ML-r²SCAN predicts that Ba2In3 (Cmcm) has a VLT (10 nm film) of 30.8 %.
ML-r²SCAN predicts that YNbGa6 (P4/mmm) has a VLT (10 nm film) of 19.2 %.
ML-r²SCAN gives BaSr3Ag (Pm-3m) a VLT (10 nm film) of 54.5 %.
ML-r²SCAN predicts that La2Hf3In (Pmm2) has a VLT (10 nm film) of 21.8 %.
ML-r²SCAN gives HfRhCuIn (F-43m) a VLT (10 nm film) of 37.3 %.
ML-r²SCAN gives ZrAuZn11 (P4/mbm) a VLT (10 nm film) of 15.7 %.
ML-r²SCAN predicts that SnPdSe (P31m) has a VLT (10 nm film) of 18.4 %.
ML-r²SCAN predicts that AgZnAuPd2 (P21/m) has a VLT (10 nm film) of 30.8 %.